Estimated by a model fitted to DFT

rhombohedral LaAlO3, Al_La-Zr_La complex by ML-HSE06 -> binding energy of the +1 complex 0.23 eV
zinc(II) oxide, interstitial vanadium diffusion, q = +4 by surrogate r2SCAN -> migration barrier 1.41 eV